# A fitted model's guesses for materials that may not exist (not first-principles results)

crystal  space group  functional  result
Ca2MgO3 (calcium magnesium oxide)  Pmn21  ML-DFT-r2SCAN  electron Frohlich coupling 2.25
Al0.3125Ga0.6875As/In0.5Al0.5P on In0.375Ga0.625P(001)  -  ML-HSE06 + spin-orbit coupling  predicted second layer's gap 2.18 eV